Calculated results with some random noise added

| compound | symmetry | system | functional | remark | result |
|---|---|---|---|---|---|
| diamond-cubic Ge | - | N–vacancy defect pair (N_Ge–V_Ge) | approximate HSE06 | - | E_CBM - E(-1/0) 0.89 eV |
| monoclinic HfO2 | No. 14 | Lu–Sr defect pair (Lu_Hf–Sr_Hf) | approximate HSE06 | the host may rearrange around Lu_Hf–Sr_Hf(-1) | E_CBM - E(-3/-1) 4.04 eV |
| monoclinic ZrO2 | - | Mg–Mg defect pair (Mg_Zr–Mg_Zr) | approximate HSE06 | the host may rearrange around Mg_Zr–Mg_Zr(-1) | E_CBM - E(-2/-1) 3.56 eV |
| HfZrO4 | No. 7 | Mg–vacancy defect pair (Mg_Hf–V_O), ordered arrangement of the alloy atoms | approximate HSE06 | - | E_CBM - E(-2/-1) 1.64 eV |
| alpha-Al2O3 | R-3c | C on Al's site next to Mg on Al's site | approximate HSE06 | C_Al–Mg_Al(-4) has rearranged away from the named sites; the host may rearrange around C_Al–Mg_Al(-4); C_Al–Mg_Al(-4) may not be converged | E_CBM - E(-4/-2) 1.46 eV |
| zincblende GaAs | No. 216 | As–S defect pair (As_Ga–S_As) | approximate HSE06 | at or just beyond a band edge in HSE06 | E_CBM - E(-1/+1) -0.14 eV |
| tetragonal rutile SnO2 | - | Mg-for-Sn substitution (Mg_Sn) | approximate HSE06 | the host may rearrange around Mg_Sn(+1) | E_CBM - E(0/+1) 2.32 eV |
| β-Si3N4 | - | B–vacancy defect pair (B_Si–V_N) | approximate HSE06 | B_Si–v_N(-2) has rearranged away from the named sites; B_Si–v_N(-4) can rearrange into a lower defect; the host may rearrange around B_Si–v_N(-4); B_Si–v_N(-4) may not be converged | E_CBM - E(-4/-2) 0.3 eV |
| h-BN | P63/mmc | N on B's site next to interstitial H | approximate HSE06 | some electrons of N_B–H_i(-3) may be the host's own; N_B–H_i(-3) may not be converged | E_CBM - E(-3/-2) 0.63 eV |
| cubic Sc2O3 | Ia-3 | N on O's site next to Zr on Sc's site | approximate HSE06 | - | E_CBM - E(+1/+2) 4.18 eV |
| HfSiO4 | I41/amd | P on Si's site next to a vacancy of Si | approximate HSE06 | P_Si–v_Si(-3) may not be converged; P_Si–v_Si can rearrange into a lower defect | E_CBM - E(-3/0) 4.53 eV |
| MgO | No. 225 | Na–H defect pair (Na_Mg–H_i) | approximate HSE06 | - | E_CBM - E(-2/0) 1.24 eV |
| 3C-SiC | - | O–P defect pair (O_C–P_Si) | approximate HSE06 | - | E_CBM - E(+1/+2) 0.77 eV |
| alpha-quartz SiO2 | No. 154 | Al–S defect pair (Al_Si–S_O) | approximate HSE06 | Al_Si–S_O(+3) may not be converged | E_CBM - E(+2/+3) 7.68 eV |